Compound & Symmetry & System & Theory & Remark & Result \\
\hline
SrSnTe₂(010) slab & Pna2₁ & - & ML-DFT-r2SCAN & - & ionization energy 4.58 eV \\
SrTm₂CuO₅ & Pnma & - & ML-DFT-r2SCAN & - & effective mass of electrons 13.8 m_e \\
Sr₂LaTaO₆ & R3̄ & Ta-site Ti, Δμ at the growth limit of lowest defect ΔHf & ML-r2SCAN with HSE06 band edges & further charges may be stable & formation energy (EF = Eg/2) -0.02 eV \\
a-Al₂O₃/In₃Al interface, with 7 interfacial O atoms per nm² & - & - & ML-DFT-r2SCAN & a learned potential made the glass; this method failed a lab check & EWF 4.61 eV \\
SnAu4B3 & Pmmm & - & ML-DFT-r2SCAN & - & modulus of rigidity 26.2 GPa \\
F4̄3m VFeSb(110) on P2₁/m In₆S₇(001) & - & - & ML-r2SCAN+rVV10 with HSE06 band edges & - & valence-band offset (film minus the substrate) -0.09 eV \\
Fm3̄m NaCl(110) on I4₁/amd HfSiO₄(100) & - & - & ML-r2SCAN+rVV10 with HSE06 band edges & - & valence-band offset (film minus the substrate) 0.31 eV \\
NaBa3Mg7Al9N16 & P1 & (001) surface & ML-DFT-r2SCAN & - & specific surface energy 1.25 J/m^2 \\
Pd3Sn on GaP(001) & - & - & ML-DFT-r2SCAN & - & interface energy 0.69 J/m^2 \\
Im3̄m Ir₃Ge₇(110) on Pnma BaCu₂Se₂(100) & - & - & ML-r2SCAN+rVV10 with HSE06 band edges & this method failed a lab check & electron injection barrier 1.04 eV \\
Ba solute in Pt at 500 K & - & - & ML-DFT-r2SCAN & - & grain boundary segregation free energy -1.99 eV \\
ML SnSe/PdBi₂ interface & - & - & ML-r2SCAN+rVV10 & - & work per unit area to rigidly separate the interface 0.46 J/m^2 \\
Ra₃AcHf₂Zr₂O₁₂(111) slab & Pn3̄m & - & ML-DFT-r2SCAN & - & specific surface energy 1.36 J/m^2 \\
LaTaO₃(1̄11) slab & P1̄ & - & ML-DFT-r2SCAN & - & ionization energy 3.23 eV \\
CaRe₂Os₄B₂ & I4/mmm & - & ML-BEEF-vdW & - & formation energy per atom -0.07 eV atom⁻¹ \\
BaBOF₃ & P2₁/c & - & ML-DFT-r2SCAN & - & hole effective mass 10.2 m_e \\
C6H15SAs & P31c & - & ML-r2SCAN+rVV10 & - & estimated E_gap 4.15 eV \\
SrYGeN₃ & P2₁ & - & ML-DFT-r2SCAN & - & formation energy per atom -1.10 eV atom⁻¹ \\
KBrF₄ & C2/c & - & ML-DFT-r2SCAN & - & effective mass of electrons 4.3 m_e \\
Ba₅VPPt₃O₁₆ & Cc & - & ML-DFT-HSE06 & - & optical dielectric constant 4.18 \\
Ag₂Sc₂TeSe₃ & C2 & - & ML-DFT-r2SCAN & without LO-TO splitting & ω_max(Γ) 267 cm-1 \\
Sr0.5Pb0.5TiO3/La0.5Y0.5ScO3 on BiAlO3(001) & - & - & an ML model of a dielectric-dependent hybrid + spin-orbit coupling & this method failed a lab check & valence-band offset (first layer minus the second layer) 1.11 eV \\
Fm3̄m KCl(100) on Pnnm FeP₂(101) & - & - & ML-r2SCAN+rVV10 with HSE06 band edges & - & valence-band offset (film minus the substrate) -2.59 eV \\
SrTi₃C₄ & R3̄m & - & ML-r2SCAN, from the Fermi surface & - & mean plasma frequency 3.66 eV \\